A fitted model's guesses for real and hypothetical materials (not first-principles results)

With ML-r²SCAN with HSE06 band edges, we obtain for Se$_{S}$ in Zn$_{4}$CdSe$_{4}$S (No. 44) (in the growth regime where the defect forms most readily) (remark: further charges may be stable) a defect formation energy with E$_{F}$ halfway between the VBM and CBM of -0.08 eV.